Machine-learning estimates, not calculations

When the Si-on-Al substitution as a nearest neighbour of In at a site normally held by Al in alpha-Al2O3 is calculated with estimated HSE06 (remark: shallow levels aren't counted), the thermodynamic -1/-3 level above the valence band is 7.62 eV.

We ran ML-predicted HSE06 on substitutional Sc on the Hf site adjacent to the Cu-on-Hf substitution in monoclinic HfO2 (space group P21/c) (remark: shallow levels aren't counted) and found that its (0/-1) level measured from the valence band maximum is 0.85 eV.

When the nearest-neighbour configuration of one W atom in place of a host Al atom and P substituting for N in wurtzite AlN is calculated with surrogate HSE06 (remark: shallow levels aren't counted), the 0/-1 level relative to the VBM is 4.74 eV.